compound & space group & case & method & remark & result \\
\hline
Cu5CdP & P4/mmm & - & ML-r2SCAN & - & plasma energy 6.39 eV \\
RbAlSiO4 & P31c & - & ML-HSE06 & - & estimated bandgap 6.28 eV \\
Mn2Os6C & R3m & - & ML-r2SCAN & - & formation energy per atom 0.05 eV/atom \\
(110) La3BiSe6 surface & Cmc2_1 & from the bulk band edges & ML-r2SCAN+rVV10 & - & ionization potential (IP) 5.48 eV \\
SnReF6 & Fm-3m & - & ML-r2SCAN & - & B0 61 GPa \\
Cu3NbO4 & P6_3 & N atom occupying an O lattice site, under the most favorable growth conditions for the defect & ML-r2SCAN with HSE06 band edges & further charges may be stable & defect formation energy at mid-gap 2.40 eV \\
Rb3Tl3PbO8 & R-3m & - & ML-HSEsol & - & estimated bandgap 2.11 eV \\
palmierite-type barium orthovanadate & - & K atom occupying a Ba lattice site & ML-HSE06 & further charges may be stable & acceptor ionization energy (0/-) 0.68 eV \\